Estimated by a model fitted to DFT

- cubic Mo3Si (110) on cubic CaS (100): estimated r²SCAN+rVV10 (remark: this method failed a lab check: work of separation) work of separation 1.74 J/m²
- I4/mmm Pt2Si(100) on F-43m InP(100): estimated r²SCAN+rVV10 (remark: this method failed a lab check: work of separation) work of separation 2.23 J/m²